Properties predicted by machine learning for known or invented materials (not calculations):

When BaRu2 [#74] is calculated with ML-r2SCAN meta-GGA, the spectral reflectance R(λ) at 650 nm is 57.0 %. We ran ML-r²SCAN+rVV10 on hexagonal GaN(11-20) covered by orthorhombic CdP2(110) and found that its shortest interatomic distance across the interface is 2.17 Å. When SrAgIn11 [#12] is calculated with ML-r2SCAN meta-GGA, the solar absorptance α_s (opaque) is 17.2 %. We ran ML-r²SCAN+rVV10 on La26Be7Si2AsSe35 [#193] and found that its upper limit of the phonon spectrum is 482 cm^-1.